These calculated values have been blurred a little, so none is exact.

[approximate r2SCAN+rVV10 with HSE06 band edges] The φBn for a Sn (110) [I41/amd] contact on SrCaSi (001) [Pnma] (remark: this method failed a lab check: a barrier's change between two metals on one substrate) is about 0.51 eV.
In this work, the band offset CBM(second layer) − CBM(first layer) for the InP–ZnxMg1−xSe (x = 0.375) heterointerface, (110) orientation, at the in-plane lattice constant of InP (remark: this method failed a lab check: barrier for electrons) at the approximate HSE06 + SOC level is about 0.68 eV.
Property: grain boundary segregation energy for the lowest-energy site; system: Ag in the Au matrix (T = 600 K); approximate r²SCAN value: 0.02 eV.
The migration barrier in all three dimensions obtained with approximate r²SCAN for Re migration by the vacancy mechanism in Mo (Im-3m, bcc, on Mo's site, paired with a vacancy of Mo) is 1.75 eV.
For a system consisting of In on Ga's site next to interstitial N in wurtzite GaN (P63mc), the approximate HSE E_CBM - E(+1/+2) is 2.50 eV.
For Si on N's site next to Ti on Si's site in β-Si3N4 (P63/m), the approximate PBE0 metastable E(−2/−1) - E_VBM is 4.24 eV.
Approximate HSE | S migration by the vacancy mechanism in Al2O3 (R-3c, corundum, on O's site, paired with a vacancy of O, charge 0) (remark: At the highest saddle the closed shell isn't the lowest electronic state) | barrier to migration along the (0 0 1) plane | 5.0 eV
For the φBp of a TaN (100) [Fm-3m] contact on Lu2O3 (100) [Ia-3] (remark: this method failed a lab check: a barrier's change between two metals on one substrate), approximate r2SCAN+rVV10 with HSE06 band edges yields about 3.7 eV.
Checked the approximate r²SCAN monovacancy formation energy for V_Ag-mediated Zn_Ag diffusion in fcc silver (Fm-3m, #225) and got about 0.79 eV.
Property: binding energy of the solute-vacancy pair (positive when bound); system: V_Ti-mediated Ge_Ti diffusion in hcp titanium (P63/mmc, #194); approximate r²SCAN value: about 0.17 eV.
At the approximate r²SCAN level, the lowest energy found relative to the nearest-neighbour configuration for defects 4.36 Å apart in charge state -3 for substitutional N on the O site paired with substitutional Ca on the Hf site in baddeleyite-type hafnia is about -0.47 eV.
The table lists the approximate HSE maximum E_saddle among steps that move the dopant for V_Ga-mediated Ge_Ga diffusion in zincblende gallium arsenide (F-43m, #216, -2 charge state) as 2.28 eV.
